orthorhombic Ca₁₂PuScIn₆ (space group #26) by ML-r²SCAN => plasma frequency 1.10 eV
tetragonal YMgPt₆ (space group #123) by ML-r²SCAN => plasma frequency 4.95 eV
monoclinic Be₃FeCo₇Cu (space group #8) by ML-r²SCAN => plasma frequency 5.07 eV
Ni5Zn2Be (space group I4/mmm) by ML-r²SCAN => plasma frequency 4.37 eV
trigonal Sc₂HfN₃ (space group #164) by ML-r²SCAN => plasma frequency 5.36 eV
tetragonal CaY₃Mg₄ (space group #123) by ML-r²SCAN => plasma frequency 3.29 eV
trigonal Ti₂Cu₁₂Si₃Pt₃Au (space group #156) by ML-r²SCAN => plasma frequency 3.04 eV
tetragonal Y₂TiZnAs₂O₂ (space group #115) by ML-r²SCAN => plasma frequency 2.25 eV
Y6InAs2Se3 (space group C2/m) by ML-r²SCAN+rVV10 => plasma frequency 3.01 eV
tetragonal Al₂V₄NiTeO₈ (space group #121) by ML-r²SCAN+rVV10 => plasma frequency 1.40 eV
TiRuP (space group Pnma) by ML-r²SCAN => plasma frequency 2.69 eV
orthorhombic RuAu₅Zn₆ (space group #65) by ML-r²SCAN => plasma frequency 5.45 eV
monoclinic Sr₂Rh₃Si₅ (space group #15) by ML-r²SCAN => plasma frequency 2.28 eV
Hf4FeCoSi2 (space group Pm) by ML-r²SCAN => plasma frequency 2.17 eV
Hf4GaC7 (space group I-4m2) by ML-r²SCAN => plasma frequency 3.74 eV
monoclinic Fe₂Pd₈Cu (space group #12) by ML-r²SCAN => plasma frequency 4.36 eV